formula & theory & remark & electron barrier from the first layer into the second [eV] \\
\hline
interface of Al0.1875Ga0.8125N with In0.125Ga0.875N on a (10−10) In0.3125Al0.6875N substrate & ML-HSE06 + SOC & this method failed a lab check & -0.45 \\
interface of AlAs0.8125Sb0.1875 with In0.25Al0.125Ga0.625P on a (001) AlSb substrate & ML-HSE06 + SOC & this method failed a lab check & -0.24 \\
interface of In0.0625Ga0.9375As with Zn0.875Mg0.125Se0.75Te0.25 on a (110) ZnSe0.75Te0.25 substrate & ML-HSE06 + SOC & this method failed a lab check & 0.47 \\
In0.25Al0.75As/MgSe0.9375Te0.0625 on InP(001) & ML-HSE06 + SOC & this method failed a lab check & 0.06 \\